Estimates, from a fitted model

# ML-estimated volume per atom [Å^3]; ML-estimated linear coefficient of thermal expansion [10⁻⁶ K⁻¹]; ML-estimated T_m [K]
CuH0.75Rb0.25OF, 11.58 15.8 930
Zn2SrMgAl2F14, 11.72 12.4 1089
La2B5H7Si4O14, 12.28 12.3 897
Ba4SmPO, 36.7 19.5 1167
C6FeK2NaP6, 21.6 24.6 727
Zn2Ag2OF6 [Fd-3m], 12.44 14.1 943
strontium samarium magnesium oxide (Sr5Sm8Mg4O21), 13.97 11.7 2147
potassium manganese platinum fluoride (K4Mn2PtF12), 14.96 23.4 977